Neural-network predictions for known or invented materials (not simulated directly)

- B2PbCS2 (Pmmm): ML-HSE predicted energy band gap 0.87 eV
- a-Al39.4La5.4O31.5N23.8: ML-r²SCAN+rVV10 (remark: a learned potential made the glass) ΔE_form -2.42 eV/atom
- Zr2Si5W2N12 (P-6m2): ML-r²SCAN average linear thermal expansion coefficient at 300 K 4.9 ×10⁻⁶ K⁻¹
- Mo3Pt2N (P4_132), neutral missing N atom (v_{N}), N-rich: ML-r²SCAN E_f 2.50 eV
- Zn2Au2O3 (P2/c), (010) surface: ML-r²SCAN E_ads(F) from r2SCAN 0.62 eV
- Ti2GaN(0001) (P6_3/mmc) contact on FeSi2(110) (Cmce): ML-r²SCAN+rVV10 with HSE06 band edges (remark: this method failed a lab check) n-type barrier height 1.10 eV
- Ca2V2O7 (C2/m), Fe replacing vanadium (Fe_{V}): ML-r²SCAN with HSE06 band edges (remark: further charges may be stable) trap level Et − Ev (1+/0) 1.56 eV
- Mn10Ga5Cu3Ru15Rh3 (P-3m1): ML-r²SCAN unscreened plasma frequency 3.04 eV
- Ca2Al2Hf2O9 (Pbcn), Sn replacing Al (Sn_{Al}), in the growth environment that most promotes this defect: ML-r²SCAN with HSE06 band edges (remark: further charges may be stable) defect formation energy at mid-gap 1.07 eV
- amorphous SiO2/HfO2 with an oxide layer of 50% La and 50% Na: ML-r²SCAN (remark: a learned potential made the glass; this method failed a lab check; the HfO2 is largely crystalline) change in threshold voltage -1.200 V
- a-Sc12.6Hf11.8La11.8Al7.4O27.1N29.4: ML-r²SCAN with HSE06's shift (remark: a learned potential made the glass; this method failed a lab check) predicted E_Tauc 3.27 eV
- La2O2(CN2) (P6_3/mmc): ML-HSE high-frequency relative permittivity 3.72
- a-Si-As (34 at.% As, balance Si): ML-r²SCAN+rVV10 (remark: a learned potential made the glass) ΔE_form 0.08 eV/atom
- Zr2N2Se (P6_3/mmc), (10-13) facet, from the bulk band edges: ML-HSE valence band maximum below the vacuum level 4.84 eV
- TaW3Mo4 (Immm): ML-r²SCAN formation energy per atom -0.07 eV/atom
- CaMg2Bi2 (P-3m1), N replacing Bi (N_{Bi}): ML-HSE (remark: further charges may be stable) trap level Et − Ev (0/1−) 0.99 eV
- Zr5PGe2 (I4/mcm): ML-r²SCAN bulk modulus B0 135 GPa
- BaSrNb4 (I4_1/amd): ML-r²SCAN predicted energy band gap 0.00 eV
- ZrIrGa2 (Cmcm): ML-r²SCAN unscreened plasma frequency 4.23 eV
- junction between Ga0.9375In0.0625P and Ga0.5625In0.4375As on a (001) GaAs substrate: ML-HSE06+SOC (remark: this method failed a lab check) conduction band offset Ec(In0.4375Ga0.5625As) − Ec(In0.0625Ga0.9375P) -0.42 eV
- CaV(OH)Se2 (R-3m): ML-HSE06+D3 predicted energy band gap 0.89 eV
- InO(NO3) (Aem2): ML-r²SCAN+rVV10 (remark: without LO-TO splitting) ω_max(Γ) 1605 cm-1
- junction between β-Al0.25In0.25Ga1.5O3 and β-Al1.25In0.5Ga0.25O3 on a (010) β-Al0.5In0.5GaO3 substrate: an ML model of a dielectric-dependent hybrid+SOC (remark: this method failed a lab check) conduction band offset Ec(β-Al1.25In0.5Ga0.25O3) − Ec(β-Al0.25In0.25Ga1.5O3) 0.43 eV
- Fe2P3O10 (C2): ML-r²SCAN shear modulus 33.5 GPa